Machine-learning estimates, not calculations

Formula	Space group	Case	Method	Migration barrier [eV]
bulk 2H-tungsten diselenide	P6$_{3}$/mmc, no. 194	cadmium hopping between interstitial positions, +2 charge state	ML-estimated HSE	0.83
wurtzite gallium nitride	P6$_{3}$mc, no. 186	sulfur hopping between interstitial positions, +2 charge state	ML-r²SCAN	1.31
zinc blende ZnSe	F$\bar{4}$3m, no. 216	yttrium–vacancy pair moving on the zinc sublattice, -1 charge state	estimated r²SCAN	1.58
fluorite-type calcium fluoride	Fm$\bar{3}$m, no. 225	hafnium hopping between interstitial positions, +2 charge state	estimated r²SCAN	2.25